Task: estimate the ML-r²SCAN with HSE06 band edges result for the YNi/c-BN(001) contact (remark: this method failed a lab check).
Answer: Ec − EF at the interface 3.48 eV

Task: estimate the ML-DFT-r2SCAN result for trigonal W3SrK11O9F13 in P321, #150.
Answer: static relative permittivity 7.1

Task: estimate the ML-r²SCAN with hybrid band edges result for a GaN channel with an a-Al0.6Er0.4O1.09N0.27 dielectric (remark: a learned potential made the glass; this method failed a lab check; 4f levels left out).
Answer: conduction-band offset ΔEc (Al0.6Er0.4O1.09N0.27 relative to GaN) 1.67 eV

Task: estimate the ML-DFT-r2SCAN result for triclinic ZnTi6Sc2C2S in P1, #1.
Answer: ωp 1.90 eV

Task: estimate the ML-DFT-r2SCAN result for rhombohedral Ti26Zr3Ge4C3N26 in R-3m, #166.
Answer: incompressibility 258 GPa

Task: estimate the ML-DFT-r2SCAN result for triclinic Ca9Ni4As9Ru2 in P1, #1.
Answer: ΔEf -0.97 eV/atom

Task: estimate the ML-r²SCAN+U result for tetragonal FeBa2S3F in P4/nmm, #129 (for T = 300 K).
Answer: lattice thermal conductivity without isotope scattering 2.84 W/(m·K)

Q: What does ML-DFT-r2SCAN give for Mn5Sb in Cmmm?
A: The ΔEf is -0.03 eV/atom.

Task: estimate the ML model of the study of adsorption in HSE06+D4 (starting from r²SCAN's structures) result for a tetragonal Ga2Zn3Cu4(2 1 1) slab in P4/mmm, #123.
Answer: adsorption energy of oxygen from HSE06 with the D4 dispersion correction 0.34 eV

Task: estimate the ML-r²SCAN+rVV10 with HSE06 band edges result for Cd(0001) on KBr(110) (rock salt structure).
Answer: Ec − EF at the interface 2.27 eV

Q: What does ML-r²SCAN+rVV10 with HSE06 band edges give for CuZn(110) deposited on MgF2(110)?
A: The Ec − EF at the interface is 2.89 eV.

Task: estimate the ML-DFT-r2SCAN result for PtRh on an a-HfO2 substrate, with 2 interfacial O atoms per nm² (remark: a learned potential made the glass; this method failed a lab check).
Answer: effective work function 5.35 eV

Q: What does ML-r²SCAN+rVV10 with HSE06 band edges give for I41/amd TiO2(112) on P3221 SiO2(10-10)?
A: The hole barrier from TiO2 into SiO2 is 0.76 eV.

Q: What does ML-DFT-r2SCAN give for orthorhombic BiY2LuO7 in Cmcm, #63?
A: The incompressibility is 161 GPa.

Q: What does ML-DFT-HSE06 give for triclinic C12H16Fe2N4O2S2 in P-1, #2?
A: The estimated band gap is 3.73 eV.

Task: estimate the ML-HSE06+SOC result for the Si0.53125Ge0.46875/Sn0.0625Ge0.9375 interface on a (110) Ge substrate (remark: this method failed a lab check).
Answer: electron barrier from Si0.53125Ge0.46875 into Sn0.0625Ge0.9375 0.11 eV

Task: estimate the ML-RPBE result for the (131) surface of Mn2In in Cmcm.
Answer: ΔE_CO* (RPBE) -1.23 eV

Task: estimate the ML-DFT-r2SCAN result for the (001) surface of LiMgIn4 in I4/mcm.
Answer: work function Φ 3.75 eV

Task: estimate the ML-DFT-r2SCAN result for CaNi(SeO3)2 in C2/c.
Answer: mh 8.0 m_e

Q: What does ML-r²SCAN+rVV10 give for Rh(001) on Ga-ended Ti2GaC(0001) (211 MAX structure) (remark: this method failed a lab check)?
A: The separation work is 4.99 J/m^2.

Q: What does ML-r²SCAN+rVV10 give for tetragonal SrIn3Ge2Pd6S12 in P4/mmm, #123?
A: The ΔEf is -0.66 eV/atom.

Task: estimate the ML-r²SCAN+rVV10 with HSE06 band edges result for the monoclinic Ba2TiO4(010)/monoclinic Gd3BiO3(100) heterojunction (remark: 4f levels left out).
Answer: hole barrier from Ba2TiO4 into Gd3BiO3 -4.65 eV

Q: What does ML-DFT-HSE06 give for a N_{S} center in tetragonal SnMgAg2S4 in I-4, #82 (remark: further charges may be stable)?
A: The (0/1-) CTL above the VBM is 0.77 eV.

Task: estimate the ML-r²SCAN+rVV10 result for orthorhombic Sb2S3(100) on a cubic Ni3Ge(100) substrate (remark: this method failed a lab check).
Answer: ideal work of separation (W_sep) 2.62 J/m^2

Q: What does ML-DFT-r2SCAN give for tetragonal Al2AuNb in P4mm, #99?
A: The shear modulus is 75 GPa.

Task: estimate the ML-r²SCAN and r²SCAN+rVV10 result for NaIS2·3H2O in P-1.
Answer: high-frequency dielectric constant 2.97

Q: What does ML-DFT-r2SCAN give for a rhombohedral MgTb7Br12(11-20) slab in R-3, #148?
A: The surface energy γ is 0.20 J/m^2.

Task: estimate the ML model of a dielectric-dependent hybrid+SOC result for the BaSn0.5Ti0.5O3/SrZrO3 interface on a (001) La0.5Y0.5ScO3 substrate (remark: this method failed a lab check).
Answer: electron barrier from BaSn0.5Ti0.5O3 into SrZrO3 0.82 eV

Q: What does ML-DD-RSH-CAM give for a H_{O} center in cubic molybdenum(IV) oxide in Fm-3m, #225 (remark: further charges may be stable)?
A: The (1+/0) CTL above the VBM is 1.95 eV.

Q: What does an ML model of a dielectric-dependent hybrid+SOC give for β-AlGaO3/β-Al1.5Ga0.5O3 on β-Ga2O3(−201) (remark: this method failed a lab check)?
A: The hole barrier from β-AlGaO3 into β-Al1.5Ga0.5O3 is 0.18 eV.

Q: What does ML-r²SCAN+rVV10 with HSE06 band edges give for a face-centered cubic Pb(111) contact to hexagonal SrAs(10-10) (remark: this method failed a lab check)?
A: The Ec − EF at the interface is -0.01 eV.

Task: estimate the ML-r²SCAN+rVV10 with HSE06 band edges result for an AlB2-type YbSi2(10-11) contact to orthorhombic AlGaN2(010) [wurtzite (10-10)] (remark: this method failed a lab check).
Answer: Ec − EF at the interface 1.88 eV